Estimates for ideal, clean interfaces

orthorhombic PbCl₂(001) on wurtzite-stannite Cu₂MgSiS₄(010)
functional: ML-estimated r2SCAN+rVV10
W_sep: 0.3 J/m2

orthorhombic Ta₅B₆(010) on cubic Ir(111)
functional: ML-estimated r2SCAN+rVV10
W_sep: 6.7 J/m2

cubic ScPt₃(110) on tetragonal ZrAl₃(101)
functional: ML-estimated r2SCAN+rVV10
W_sep: 4.8 J/m2

P-Ti₃AlC(100) on CrB-type TaB(111)
functional: ML-estimated r2SCAN+rVV10
W_sep: 4.1 J/m2

rhombohedral BaTiO₃(112̄0) on monoclinic HgCdO₂(100)
functional: ML-estimated r2SCAN+rVV10
W_sep: 1 J/m2

monoclinic ScNbO₄(110) on trigonal Mg₃Nb₆O₁₁(112̄0)
functional: ML-estimated r2SCAN+rVV10
W_sep: 1.6 J/m2

Pmmn Ag3Sn(100) on Fd-3m LaNi2(111)
functional: ML-estimated r2SCAN+rVV10
W_sep: 2 J/m2

D8m W₅Si₃(110) on cubic ScAl₃(110)
functional: ML-estimated r2SCAN+rVV10
W_sep: 3.2 J/m2

β-Ta₂N(0001) on body-centered cubic Mo(110)
functional: ML-estimated r2SCAN+rVV10
W_sep: 6.3 J/m2

face-centered cubic Au(111) on cubic Y₂Ti₂O₇(100)
functional: ML-estimated r2SCAN+rVV10
remark: this method failed a lab check: work of separation
W_sep: 0.7 J/m2

R-3m Ba3As2O8(01-12) on Pnna BiTaO4(010)
functional: ML-estimated r2SCAN+rVV10
W_sep: 0.8 J/m2

fluorite-type ThO₂(110) with an Au(111) overlayer
functional: ML-estimated r2SCAN+rVV10
remark: this method failed a lab check: a work of adhesion's change between two substrates
W_sep: 0.9 J/m2

cubic BaO(100) on hexagonal SrP(101̄0)
functional: ML-estimated r2SCAN+rVV10
W_sep: 0.8 J/m2

orthorhombic MoGe₂(101) on A15 Nb₃Au(100)
functional: ML-estimated r2SCAN+rVV10
W_sep: 3.9 J/m2

Pm-3m PaIr3(110) on I4/mmm TaNi2(110)
functional: ML-estimated r2SCAN+rVV10
W_sep: 5.4 J/m2

P42/mnm RuO2(100) on R-3m RbNdO2(10-14)
functional: ML-estimated r2SCAN+rVV10
remark: this method failed a lab check: work of separation
W_sep: 1.3 J/m2